Learned estimates of DFT results

Ca3Sb2As4 (C2/m, #12); ML-DFT (r2SCAN); transverse contraction ratio 0.265
Cu2CdSnTe4 (I-42m, #121); ML-r²SCAN+rVV10; transverse contraction ratio 0.328
Y4MnSb2Se (I4/mmm, #139); ML-r²SCAN+rVV10; transverse contraction ratio 0.237
FeGa12 (Im-3m, #229); ML-DFT (r2SCAN); transverse contraction ratio 0.268
Mg6Mn3Al4Ga2Co9 (R-3, #148); ML-DFT (r2SCAN); transverse contraction ratio 0.244
Cr2V2O11 (R-3m); ML-r²SCAN+rVV10; transverse contraction ratio 0.243
Cu3Zn2Sn (P-3m1, #164); ML-DFT (r2SCAN); transverse contraction ratio 0.386
Mn4SnSe8 (R-3m, #166); ML-DFT (r2SCAN); transverse contraction ratio 0.237